Estimates for ideal, clean interfaces

Task: estimate the surrogate r2SCAN+rVV10 result for molybdenum monocarbide (11-20) covered by yttrium phosphide (100).
Answer: work of separation 2.08 J/m²

Task: estimate the surrogate r2SCAN+rVV10 result for zirconium monogermanide (001) covered by ditungsten carbide (101).
Answer: work of separation 3.83 J/m²

Q: What does surrogate r2SCAN+rVV10 give for P63/mmc Pt2Si3(0001) on P63/mmc V2GaC(0001)?
A: The work of separation is 4.24 J/m².

Q: What does surrogate r2SCAN+rVV10 give for rubidium fluoride (100) covered by VIr3(110) (remark: this method failed a lab check: work of separation)?
A: The work of separation is 0.68 J/m².

Q: What does surrogate r2SCAN+rVV10 give for platinum silicide (100) covered by Ag3Sn(001)?
A: The work of separation is 1.99 J/m².

Task: estimate the surrogate r2SCAN+rVV10 result for P63/mmc Ti2AlC(0001) on C2/m ZnV2O6(10-1) (remark: this method failed a lab check: work of separation).
Answer: work of separation 4.41 J/m²

Q: What does surrogate r2SCAN+rVV10 give for pentatantalum trisilicide (110) covered by niobium ditelluride (20-1)?
A: The work of separation is 1.92 J/m².

Q: What does surrogate r2SCAN+rVV10 give for calcium bromide (010) covered by RbLuSe2(0001)?
A: The work of separation is 0.16 J/m².

Q: What does surrogate r2SCAN+rVV10 give for dirhodium phosphide (110) covered by silver(100)?
A: The work of separation is 2.42 J/m².

Task: estimate the surrogate r2SCAN+rVV10 result for SrSn2As2(0001) covered by YAg(110).
Answer: work of separation 1.31 J/m²

Task: estimate the surrogate r2SCAN+rVV10 result for IrGe(011) covered by ruthenium(0001).
Answer: work of separation 3.74 J/m²

Task: estimate the surrogate r2SCAN+rVV10 result for Pbcn W2C(010) on Fm-3m Rh(111).
Answer: work of separation 5.43 J/m²

Task: estimate the surrogate r2SCAN+rVV10 result for Te2SO7(010) covered by magnesium tantalate (100).
Answer: work of separation 0.46 J/m²

Q: What does surrogate r2SCAN+rVV10 give for tribarium silicate (001) covered by NbGa3(112) (remark: this method failed a lab check: work of separation)?
A: The work of separation is 1.42 J/m².

Q: What does surrogate r2SCAN+rVV10 give for lanthanum oxyfluoride (001) covered by lanthanum monotelluride (100) (remark: this method failed a lab check: work of separation)?
A: The work of separation is 1.04 J/m².

Task: estimate the surrogate r2SCAN+rVV10 result for HfRu(110) covered by ScNi2(110).
Answer: work of separation 4.09 J/m²

Task: estimate the surrogate r2SCAN+rVV10 result for Fd-3m TiW(110) [bcc (110)] on F-43m BP(111)B (remark: this method failed a lab check: work of separation).
Answer: work of separation 3.34 J/m²

Task: estimate the surrogate r2SCAN+rVV10 result for ruthenium(0001) covered by Co2FeSi(111).
Answer: work of separation 4.69 J/m²

Q: What does surrogate r2SCAN+rVV10 give for sodium bromide (110) covered by KPrS2(10-14)?
A: The work of separation is 0.43 J/m².

Q: What does surrogate r2SCAN+rVV10 give for lanthanum vanadate (001) covered by potassium hexachlorostannate (110)?
A: The work of separation is 0.31 J/m².

Q: What does surrogate r2SCAN+rVV10 give for mercuric fluoride (100) covered by cobalt disilicide (110) (remark: this method failed a lab check: work of separation)?
A: The work of separation is 3.04 J/m².

Task: estimate the surrogate r2SCAN+rVV10 result for Ta4N5(001) covered by cubic niobium nitride (100).
Answer: work of separation 4.04 J/m²

Q: What does surrogate r2SCAN+rVV10 give for tantalum pentoxide (100) covered by PdCoO2(0001) (remark: this method failed a lab check: work of separation)?
A: The work of separation is 2.23 J/m².

Q: What does surrogate r2SCAN+rVV10 give for Fm-3m Li3Sb(110) on R-3 CaSnO3(10-14)?
A: The work of separation is 1.33 J/m².